# Neural-network predictions for real and hypothetical materials (not first-principles results)

When Cs2SO3(0001) surface in P-3m1, #164 is calculated with ML-DFT (r2SCAN), the ionization energy is 3.6 eV.